Estimated by a model fitted to DFT

{"formula": "bcc Mo (100)/stannite Cu2CdGeTe4 (110) junction", "xc": "ML-estimated r2SCAN+rVV10", "remark": "this method failed a lab check: work of separation", "work of separation [J/m²]": 3.12}